Estimated by a model fitted to DFT

Task: estimate the surrogate HSE06 result for a Cu interstitial defect complexed with a H interstitial defect (Cu_i–H_i) in β-gallia (remark: shallow levels aren't counted).
Answer: transition level above valence band (+2/0) 3.6 eV

Task: estimate the estimated HSE06 result for Ti at the B position complexed with a H interstitial defect (Ti_B–H_i) in hexagonal boron nitride (remark: shallow levels aren't counted).
Answer: transition level above valence band (+2/+1) 1.42 eV

Task: estimate the estimated HSE06 result for Ti at the Si position complexed with a N monovacancy (Ti_Si–V_N) in disilicon dinitride oxide (Si2N2O) [Cmc21] (remark: shallow levels aren't counted).
Answer: transition level above valence band (0/-1) 3.43 eV

Task: estimate the ML-predicted HSE06 result for N at the P position complexed with Sr at the Ga position (N_P–Sr_Ga) in cubic gallium(III) phosphide (remark: shallow levels aren't counted).
Answer: transition level above valence band (0/-1) 0.27 eV

Q: What does ML-predicted HSE06 give for Mg at the Zn position complexed with a vanadium interstitial defect in B4 zinc(II) oxide (remark: shallow levels aren't counted)?
A: The transition level above valence band (+2/+1) is 1.93 eV.

Task: estimate the ML-estimated HSE06 result for Hf at the B position complexed with Sn at the B position (Hf_B–Sn_B) in cubic boron arsenide (remark: shallow levels aren't counted).
Answer: transition level above valence band (+2/+1) 1.68 eV

Task: estimate the estimated HSE06 result for Hf at the W position complexed with Sn at the W position (Hf_W–Sn_W) in 2H-tungsten disulphide (remark: shallow levels aren't counted).
Answer: transition level above valence band (0/-1) 0.11 eV

Task: estimate the ML-HSE06 result for F at the Si position complexed with a Na interstitial defect (F_Si–Na_i) in 4H-silicon carbide [P63mc] (remark: shallow levels aren't counted).
Answer: transition level above valence band (-1/-2) 2.59 eV

Q: What does estimated HSE06 give for Ge at the Al position complexed with Sc at the Al position (Ge_Al–Sc_Al) in corundum (aluminium oxide) (remark: shallow levels aren't counted)?
A: The transition level above valence band (-1/-3) is 7.48 eV.

Q: What does ML-HSE06 give for a F monovacancy complexed with an O interstitial defect (V_F–O_i) in calcium fluoride (CaF2) [Fm-3m] (remark: shallow levels aren't counted)?
A: The transition level above valence band (0/-1) is 3.93 eV.

Task: estimate the ML-predicted HSE06 result for C at the O position complexed with Ca at the La position (C_O–Ca_La) in hexagonal lanthanum(III) oxide [P-3m1] (remark: shallow levels aren't counted).
Answer: transition level above valence band (+1/-1) 3.28 eV

Q: What does ML-HSE06 give for Y at the Ga position complexed with a F interstitial defect (Y_Ga–F_i) in wurtzite gallium(III) nitride (remark: shallow levels aren't counted)?
A: The transition level above valence band (+1/0) is 0.62 eV.

Q: What does surrogate HSE06 give for substitutional B complexed with a Ge self-interstitial (B_Ge–Ge_i) in diamond-cubic germanium (remark: shallow levels aren't counted)?
A: The transition level above valence band (+1/-1) is 0.61 eV.

Task: estimate the estimated HSE06 result for Se at the N position complexed with Zr at the Al position (Se_N–Zr_Al) in 2H-aluminum nitride (remark: shallow levels aren't counted).
Answer: transition level above valence band (+2/+1) 3.56 eV

Q: What does ML-predicted HSE06 give for La at the Mg position complexed with a N interstitial defect (La_Mg–N_i) in magnesia (MgO) [Fm-3m] (remark: shallow levels aren't counted)?
A: The transition level above valence band (+2/+1) is 1.76 eV.

Task: estimate the surrogate HSE06 result for K at the Hf position complexed with Sn at the Hf position (K_Hf–Sn_Hf) in monoclinic hafnium dioxide [P21/c] (remark: shallow levels aren't counted).
Answer: transition level above valence band (-3/-5) 5.16 eV

Task: estimate the estimated HSE06 result for Cu at the Si position complexed with Nb at the Si position (Cu_Si–Nb_Si) in zircon-type hafnium orthosilicate (remark: shallow levels aren't counted).
Answer: transition level above valence band (-1/-2) 3.38 eV

Task: estimate the estimated HSE06 result for Sn at the Ga position complexed with a Na interstitial defect (Sn_Ga–Na_i) in ZB gallium(III) arsenide (remark: shallow levels aren't counted).
Answer: transition level above valence band (+2/0) 1.21 eV

Q: What does surrogate HSE06 give for interstitial C next to interstitial O in ZnTe [F-43m] (remark: shallow levels aren't counted)?
A: The transition level above valence band (0/-1) is 1.54 eV.

Q: What does estimated HSE06 give for Re at the Si position complexed with S at the O position (Re_Si–S_O) in alpha-quartz silicon dioxide [P3221] (remark: shallow levels aren't counted)?
A: The transition level above valence band (+1/0) is 4.27 eV.

Q: What does ML-HSE06 give for Fe on La's site next to interstitial H in rhombohedral LaAlO3 [R-3c] (remark: shallow levels aren't counted)?
A: The transition level above valence band (+1/0) is 2.22 eV.

Task: estimate the ML-predicted HSE06 result for substitutional vanadium complexed with substitutional W in cubic diamond (carbon) (remark: shallow levels aren't counted).
Answer: transition level above valence band (0/-1) 4.53 eV

Task: estimate the surrogate HSE06 result for In at the Hf position complexed with La at the Zr position (In_Hf–La_Zr) in HZO (HfZrO4) [Pc] (ordered alloy) (remark: shallow levels aren't counted).
Answer: transition level above valence band (0/-2) 1.2 eV

Task: estimate the estimated HSE06 result for Ta on Si's site next to a vacancy of Si in β-Si3N4 [P63/m] (remark: shallow levels aren't counted).
Answer: transition level above valence band (-1/-2) 2.63 eV